Surrogate-model predictions

{"compound": "cubic Y2O3", "space_group": "Ia-3, #206", "system": "S_{i} migration, bixbyite, -2 charge state", "method": "ML-predicted r²SCAN", "migration barrier [eV]": 1.73}